Surrogate-model predictions

## ScPd3(100)/ScPO4(110) stack
surrogate r2SCAN+rVV10 results
remark: this method failed a lab check: work of separation
work of separation: 1.2 J/m2